Estimates for ideal, clean interfaces

P63/mmc Ti2AlN(0001) on I4/mcm CuAl2(110)
functional: ML-predicted r2SCAN+rVV10
work of separation: 4.01 J/m^2

CuAu(110)/AlInP2(112) [zincblende (110)] interface
functional: ML-predicted r2SCAN+rVV10
remark: this method failed a lab check: work of separation
work of separation: 1.63 J/m^2

I4/mmm Th2N2Te(101) on R-3m BaSiF6(11-20)
functional: ML-predicted r2SCAN+rVV10
work of separation: 0.56 J/m^2

Ru(0001)/Cu2ZnGeSe4(101) interface
functional: ML-predicted r2SCAN+rVV10
remark: this method failed a lab check: work of separation
work of separation: 2.7 J/m^2

Zr(0001) deposited on Na2O(111)
functional: ML-predicted r2SCAN+rVV10
remark: this method failed a lab check: a work of adhesion's change between two substrates
work of separation: 0.7 J/m^2

Mn2Au(001)/Cu15Si4(100) interface
functional: ML-predicted r2SCAN+rVV10
work of separation: 2.94 J/m^2

Cu(110)/Fe(111) interface
functional: ML-predicted r2SCAN+rVV10
work of separation: 4.02 J/m^2

V3Sn(100)/VNi3(001) interface
functional: ML-predicted r2SCAN+rVV10
work of separation: 4.68 J/m^2

LiF(100)/CsCl(110) interface
functional: ML-predicted r2SCAN+rVV10
work of separation: 0.27 J/m^2

Zr(0001) on PbWO4(001) (scheelite structure)
functional: ML-predicted r2SCAN+rVV10
remark: this method failed a lab check: a work of adhesion's change between two substrates
work of separation: 2.49 J/m^2

LaZn(110)/CaSc2O4(001) interface
functional: ML-predicted r2SCAN+rVV10
remark: this method failed a lab check: work of separation
work of separation: 1.42 J/m^2

P63/mmc TaS2(0001) on Pm-3m CoAl(110)
functional: ML-predicted r2SCAN+rVV10
work of separation: 1.93 J/m^2

LaSeF(10-10)/RbTbSe2(10-11) interface
functional: ML-predicted r2SCAN+rVV10
work of separation: 0.58 J/m^2

Pm-3m NdCd(111) on Pm-3m ScPt(110)
functional: ML-predicted r2SCAN+rVV10
work of separation: 2.1 J/m^2

SrTiO3(100)/TiPtSn(100) interface
functional: ML-predicted r2SCAN+rVV10
work of separation: 1.27 J/m^2

NiAl(110)/cubic CsPbBr3(110) interface
functional: ML-predicted r2SCAN+rVV10
remark: this method failed a lab check: work of separation
work of separation: 0.5 J/m^2

Li(111)/CsCl(100) interface
functional: ML-predicted r2SCAN+rVV10
remark: this method failed a lab check: work of separation
work of separation: 0.41 J/m^2

ScPt(111)/Cu2GeTe3(101) interface
functional: ML-predicted r2SCAN+rVV10
work of separation: 2.15 J/m^2

Fd-3m LaRu2(110) on Pm-3m LaCd(110)
functional: ML-predicted r2SCAN+rVV10
work of separation: 2.91 J/m^2

Co2Al9(001)/hexagonal NbN(10-10) interface
functional: ML-predicted r2SCAN+rVV10
work of separation: 2.56 J/m^2

Mo2N(100)/Au(100) interface
functional: ML-predicted r2SCAN+rVV10
work of separation: 3.09 J/m^2

CoGe2(201)/YGa2(10-11) interface
functional: ML-predicted r2SCAN+rVV10
work of separation: 2.15 J/m^2

NiSi2(110)/AlP(110) interface
functional: ML-predicted r2SCAN+rVV10
remark: this method failed a lab check: work of separation
work of separation: 1.62 J/m^2

bcc W(111)/trigonal La2O3(01-11) interface
functional: ML-predicted r2SCAN+rVV10
remark: this method failed a lab check: work of separation
work of separation: 1.74 J/m^2